Q: What does ML-HSE give for a (001)-oriented Gd6Fe2SiO12 surface in No. 2 (from the bulk band edges)?
A: The ionization potential is 3.73 eV.